Estimates, from a fitted model

Columns: ML-estimated volume per atom V₀ [Å³]; ML-estimated θ_D [kelvins]; ML-estimated highest optical phonon frequency [THz]; ML-estimated polycrystalline bulk modulus [GPa]; ML-estimated Young's modulus [GPa]
CrK2NiO5 | 15.14 310 28.1 40.1 47
KTa0.82Nb0.18O3 | 13.01 480 21.2 164 250
Tb0.05La0.95Al3P2H6O14 | 9.18 600 77.8 88 140
ReP2H18C6Br4 | 12.82 190 90.0 9.1 12
CeFSe [P4/nmm] | 20.3 300 8.55 88 110
Ta0.5V1.5H10Se2O13 | 10.34 340 79.2 25.8 41
Ba3MgSnO6 | 15.76 350 18.8 101 130
BrCeCrO4 | 16.97 290 26.4 50 66